Within ML-r2SCAN+rVV10, amorphous B89Y6Al5 oxide (remark: a learned potential made the glass) is found to have a mass density of 2.21 g/cm³.
amorphous Te0.59Sb0.27S0.08Ta0.06 was studied in ML-r2SCAN+rVV10 (remark: a learned potential made the glass), where its mass density equals 5.75 g/cm³.
amorphous Ge65Fe15Ta11Ti9 oxide was studied in ML-r2SCAN+rVV10 (remark: a learned potential made the glass), where its mass density equals 4.34 g/cm³.
amorphous Si93Ta4Li3 oxide was studied in ML-r2SCAN+rVV10 (remark: a learned potential made the glass), where its mass density equals 2.43 g/cm³.
Within ML-r2SCAN+rVV10, amorphous Sr45Zr39La16 oxynitride with 48% N (remark: a learned potential made the glass) is found to have a mass density of 5.00 g/cm³.
amorphous Si47Ca23B18Y12 oxynitride with 39% N was studied in ML-r2SCAN+rVV10 (remark: a learned potential made the glass), where its mass density equals 3.04 g/cm³.
Within ML-r2SCAN+rVV10, amorphous Cu61Ba39 oxide (remark: a learned potential made the glass) is found to have a mass density of 5.52 g/cm³.
Within ML-r2SCAN+rVV10, amorphous Al52Zn23Ni15Ca10 oxide (remark: a learned potential made the glass) is found to have a mass density of 3.77 g/cm³.
amorphous aluminum yttrium silicon oxynitride (Al0.57Y0.28Si0.15O1.069N0.337) was studied in ML-r2SCAN+rVV10 (remark: a learned potential made the glass), where its mass density equals 3.73 g/cm³.
Within ML-r2SCAN+rVV10, amorphous aluminum silicon bismuth oxynitride (Al0.7Si0.22Bi0.08O0.707N0.602) (remark: a learned potential made the glass) is found to have a mass density of 3.68 g/cm³.
Within ML-r2SCAN+rVV10, amorphous Si0.49Te0.39As0.12 (remark: a learned potential made the glass) is found to have a mass density of 4.05 g/cm³.
amorphous boron lead silicon oxynitride (B0.39Pb0.32Si0.29O0.712N0.515) was studied in ML-r2SCAN+rVV10 (remark: a learned potential made the glass), where its mass density equals 4.83 g/cm³.
Within ML-r2SCAN+rVV10, amorphous Si57B31Ca12 oxynitride with 19% N (remark: a learned potential made the glass) is found to have a mass density of 2.37 g/cm³.
Within ML-r2SCAN+rVV10, amorphous B0.57Ca0.26Mg0.17Ox (remark: a learned potential made the glass) is found to have a mass density of 2.61 g/cm³.
Within ML-r2SCAN+rVV10, amorphous La0.56Pb0.21Hf0.14Bi0.09Ox (remark: a learned potential made the glass) is found to have a mass density of 7.30 g/cm³.
Within ML-r2SCAN+rVV10, amorphous Sn54P40Zn6 oxide (remark: a learned potential made the glass) is found to have a mass density of 4.71 g/cm³.